Within ML-r2SCAN+rVV10, cubic TaN(100)/Y5Ge3(0001) is found to have a contact potential of 0.61 eV.
Within ML-r2SCAN+rVV10, NbIr3(100)/CuAl(001) is found to have a contact potential of 0.81 eV.
Within ML-r2SCAN+rVV10, MnPt(101)/bcc W(110), fit 2 is found to have a contact potential of -0.03 eV.
ZrTe2(0001)/Ag3Sn(001) was studied in ML-r2SCAN+rVV10, where its contact potential equals 0.64 eV.
Within ML-r2SCAN+rVV10, NbGe2(10-11)/TiSi2(010) (Fddd) is found to have a contact potential of 0.09 eV.
Within ML-r2SCAN+rVV10, P-6m2 TaN(10-11) on P4/mmm MnAl(101) is found to have a contact potential of -0.43 eV.
Within ML-r2SCAN+rVV10, VRh3(111)/Ta2B(101) is found to have a contact potential of 1.39 eV.
Within ML-r2SCAN+rVV10, Sn(101)/NbAs(001), fit 4 is found to have a contact potential of 0.13 eV.
Within ML-r2SCAN+rVV10, Fm-3m Al(100) on Pm-3m HoMg(110) is found to have a contact potential of 0.58 eV.
Within ML-r2SCAN+rVV10, Ra(111)/Bi4Se3(0001) is found to have a contact potential of -2.52 eV.
MgAg(100)/RuO2(110) was studied in ML-r2SCAN+rVV10, where its contact potential equals -1.99 eV.
PdSb2(100)/ThTe(110) was studied in ML-r2SCAN+rVV10, where its contact potential equals 2.08 eV.
Mo2N(100)/LaGa2(0001) was studied in ML-r2SCAN+rVV10, where its contact potential equals -0.03 eV.
Ti3Ge(100)/Cr3C2(001) was studied in ML-r2SCAN+rVV10, where its contact potential equals -1.08 eV.
Within ML-r2SCAN+rVV10, AuSn(10-10)/NbO(100) is found to have a contact potential of 1.09 eV.
Within ML-r2SCAN+rVV10, YAg(111)/monoclinic MoO2(100), fit 3 is found to have a contact potential of -1.47 eV.